# Properties predicted by machine learning for real and hypothetical materials (not calculations)

crystal, symmetry, functional, result
monoclinic Zn2BeO3, "C2/c, monoclinic", ML-r²SCAN, bulk modulus 158 GPa
monoclinic Mg3Al2N4, "C2/c, monoclinic", ML-HSE06, electronic permittivity 4.38
monoclinic K4CuAgAs2, "C2/m, monoclinic", ML-r2SCAN and r2SCAN+rVV10, static dielectric constant 10.3
Ti3Mn8Fe4Si12Ru3, P4/nmm, ML-r²SCAN, bulk modulus 181 GPa